Machine-learning estimates, not calculations

HfO2 (space group Pca21), Sr on Hf's site next to interstitial Cu
functional: ML-DFT-HSE06
remark: shallow levels aren't counted
E_CBM - E(+/2+): 5.41 eV